Estimated by a model fitted to DFT

{"compound": "I4/mcm Mo5Ge3(100) on Cmcm FeAl6(111)", "method": "ML-predicted r2SCAN+rVV10", "interface separation energy [J m-2]": 2.45}
{"compound": "Pt(001)/B-terminated CuAl2-structured Mo₂B(001) interface", "method": "ML-predicted r2SCAN+rVV10", "remark": "this method has passed no lab check, and failed one on pairs that react", "work of interfacial separation per unit area [J m-2]": 4.97}